Values estimated by a neural network for possibly hypothetical materials (not calculations)

[ML-HSE] tetragonal ordered Mg0.2Cd0.8Te [I-4m2, No. 119], substitutional In impurity at the Cd site (remark: further charges may be stable): E(+/0) - E_VBM = 1.84 eV
[ML-HSE] monoclinic Sr3Be2O5 [P21/c, No. 14], Sr vacancy defect (remark: further charges may be stable): E(+/0) - E_VBM = 0.42 eV
[ML-r2SCAN with HSE06 band edges] tetragonal Li6Lu3Ta3Ir2O18 [I41/a, No. 88], substitutional Cl impurity at the O site (remark: further charges may be stable): E(+/0) - E_VBM = 2.24 eV
[ML-HSE] monoclinic Ba2ZnO3 [C2/c, No. 15], substitutional Cl impurity at the O site (remark: further charges may be stable): E(+/0) - E_VBM = 4.05 eV
[ML-r2SCAN with HSE06 band edges] tetragonal SrPb3S4 [P4/mmm, No. 123], antisite S on the Sr sublattice (remark: further charges may be stable): E(+/0) - E_VBM = 0.10 eV
[ML-r2SCAN with HSE06 band edges] TiO2 [Pbcn], C on O's site (remark: further charges may be stable): E(+/0) - E_VBM = 2.95 eV
[ML-HSE] tetragonal Cu2GaBSe4 [I-4, No. 82], substitutional Ni impurity at the Cu site (remark: further charges may be stable): E(+/0) - E_VBM = 0.42 eV
[ML-r2SCAN+rVV10 with HSE06 band edges] monoclinic W3MoTe2Se6 [P21/m, No. 11], substitutional Ni impurity at the W site (remark: further charges may be stable): E(+/0) - E_VBM = 0.22 eV
[ML-HSE] tetragonal ordered Ga0.25Al0.75N [I-42m, No. 121], substitutional Cu impurity at the Ga site (remark: further charges may be stable): E(+/0) - E_VBM = 0.43 eV
[ML-HSE] orthorhombic BaMn2PN [Cmcm, No. 63], P self-interstitial (remark: further charges may be stable): E(+/0) - E_VBM = 0.49 eV
[ML-r2SCAN with HSE06 band edges] orthorhombic Sr7GeN6 [Pbcn, No. 60], substitutional O impurity at the N site (remark: further charges may be stable): E(+/0) - E_VBM = 2.18 eV
[ML-HSE] orthorhombic Pb(OH)I [Pnma, No. 62], I self-interstitial (remark: further charges may be stable): E(+/0) - E_VBM = 1.44 eV
[ML-HSE] orthorhombic Ba2ScGaS5 [Cmc21, No. 36], substitutional Si impurity at the Ga site (remark: further charges may be stable): E(+/0) - E_VBM = 2.40 eV
[ML-DD-RSH-CAM] tetragonal Mg2TiO4 [P4122, No. 91], H interstitial defect (remark: further charges may be stable): E(+/0) - E_VBM = 5.06 eV
[ML-HSE] orthorhombic Ca3BP3 [Pnma, No. 62], antisite Ca on the B sublattice (remark: further charges may be stable): E(+/0) - E_VBM = 0.35 eV
[ML-r2SCAN with HSE06 band edges] BaMo3O10 [P21/c], La on Ba's site (remark: further charges may be stable): E(+/0) - E_VBM = 3.26 eV
[ML-DD-RSH-CAM] trigonal CsRbAl2Te4 [P31m, No. 157], substitutional Ho impurity at the Al site (remark: further charges may be stable; 4f levels left out): E(+/0) - E_VBM = 0.33 eV
[ML-HSE] monoclinic Th4Ni2S7O [Pm, No. 6], Th vacancy defect (remark: further charges may be stable): E(+/0) - E_VBM = 0.08 eV
[ML-r2SCAN with HSE06 band edges] Cd5OS4 [I-4m2], F on O's site (remark: further charges may be stable): E(+/0) - E_VBM = 1.71 eV
[ML-r2SCAN with HSE06 band edges] orthorhombic LiYbBe6C2N8 [Pbcn, No. 60], substitutional Ir impurity at the C site (remark: further charges may be stable): E(+/0) - E_VBM = 1.09 eV
[ML-r2SCAN with HSE06 band edges] tetragonal Ti2RuPdBi2 [I-42d, No. 122], substitutional Cu impurity at the Bi site (remark: further charges may be stable): E(+/0) - E_VBM = 0.17 eV
[ML-r2SCAN with HSE06 band edges] olivine-type Ca2SiS4, substitutional Zn impurity at the Ca site (remark: further charges may be stable): E(+/0) - E_VBM = 0.43 eV
[ML-HSE] monoclinic PdSe2O5 [C2/c, No. 15], substitutional Gd impurity at the Pd site (remark: further charges may be stable; 4f levels left out): E(+/0) - E_VBM = 2.00 eV